Properties predicted by machine learning

Ca₃AsN(100) [Pnma]/Cr₂O₃(0001) [R3̄c] by ML-r2SCAN+rVV10 with HSE06 band edges → conduction offset (film less substrate) 0.0 eV
NaCl(100) [Fm3̄m]/CuSbS₂(001) [Pnma] by ML-r2SCAN+rVV10 with HSE06 band edges → conduction offset (film less substrate) 3.0 eV
Ag₂SeO₄(001) [Fddd]/Y₂SiO₅(201̄) [C2/c] by ML-r2SCAN+rVV10 with HSE06 band edges → conduction offset (film less substrate) -3.8 eV
SrSb₂O₆(112̄0) [P3̄1m]/SiGe(110) [F4̄3m] by ML-r2SCAN+rVV10 with HSE06 band edges → conduction offset (film less substrate) -0.1 eV
Pnma PbCl2(001) on P63/mmc WSe2(0001) by ML-r2SCAN+rVV10 with HSE06 band edges → conduction offset (film less substrate) 0.8 eV
ZnTe(100) [F4̄3m]/KHgF₃(100) [Pm3̄m], fit 2 by ML-r2SCAN+rVV10 with HSE06 band edges → conduction offset (film less substrate) 1.4 eV
Fm-3m CaTe(100) on Fd-3m MgAl2O4(100), fit 2 by ML-r2SCAN+rVV10 with HSE06 band edges → conduction offset (film less substrate) -1.6 eV
Pnma Sb2S3(100) on Fm-3m PbS(110) by ML-r2SCAN+rVV10 with HSE06 band edges → conduction offset (film less substrate) 0.2 eV
R-3m RbLuSe2(0001) on Ima2 Ca2Al2O5(010) by ML-r2SCAN+rVV10 with HSE06 band edges → conduction offset (film less substrate) 1.7 eV
AlGaN₂(010) [Pmc2₁] [wurtzite (10-10)]/MgAl₂O₄(111) [Fd3̄m], fit 2 by ML-r2SCAN+rVV10 with HSE06 band edges → conduction offset (film less substrate) -1.6 eV
Rb₂ZnCl₄(011) [Pnma]/MoSe₂(0001) [P6₃/mmc] by ML-r2SCAN+rVV10 with HSE06 band edges → conduction offset (film less substrate) 2.2 eV
Cu₂ZnGeS₄(001) [I4̄2m]/As₂O₃(101) [Pnma], fit 2 by ML-r2SCAN+rVV10 with HSE06 band edges → conduction offset (film less substrate) -0.6 eV
BaB₂O₄(112̄0) [R3c]/MoS₂(0001) [P6₃/mmc] by ML-r2SCAN+rVV10 with HSE06 band edges → conduction offset (film less substrate) 4.1 eV
R-3m NaYS2(0001) on R-3m Bi2Se3(0001), fit 2 by ML-r2SCAN+rVV10 with HSE06 band edges → conduction offset (film less substrate) 3.8 eV
P21 Te2O5(100) on Fm-3m RbBr(110) by ML-r2SCAN+rVV10 with HSE06 band edges → conduction offset (film less substrate) -3.5 eV
Bi₂O₂S(110) [Pnnm]/TbN(100) [Fm3̄m], fit 2 by ML-r2SCAN+rVV10 with HSE06 band edges (remark: 4f levels left out) → conduction offset (film less substrate) -0.5 eV
SrO(100) [Fm3̄m]/La₂O₂S(011̄1) [P3̄m1] by ML-r2SCAN+rVV10 with HSE06 band edges → conduction offset (film less substrate) 0.5 eV
Ia-3 Lu2O3(110) on Fm-3m PbSe(100) by ML-r2SCAN+rVV10 with HSE06 band edges → conduction offset (film less substrate) 2.7 eV
ZrSe₃(001) [P2₁/m]/HfO₂(001) [P4₂/nmc] by ML-r2SCAN+rVV10 with HSE06 band edges → conduction offset (film less substrate) -2.6 eV
ScN(100) [Fm3̄m]/In₄Sn₃O₁₂(001) [P1̄] by ML-r2SCAN+rVV10 with HSE06 band edges → conduction offset (film less substrate) 0.8 eV
Cs₂Se₃(010) [Cmc2₁]/K₂HgO₂(001) [I4/mmm] by ML-r2SCAN+rVV10 with HSE06 band edges → conduction offset (film less substrate) -0.9 eV
KMgF₃(100) [Pm3̄m]/HgCdTe₂(100) [P4̄m2] [zincblende (110)] by ML-r2SCAN+rVV10 with HSE06 band edges → conduction offset (film less substrate) 4.8 eV
RuP₂(101) [Pnnm]/BaH₂(001) [Pnma], fit 2 by ML-r2SCAN+rVV10 with HSE06 band edges → conduction offset (film less substrate) -0.9 eV
Ca₄P₂O(001) [I4/mmm]/MgF₂(100) [P4₂/mnm] by ML-r2SCAN+rVV10 with HSE06 band edges → conduction offset (film less substrate) -0.9 eV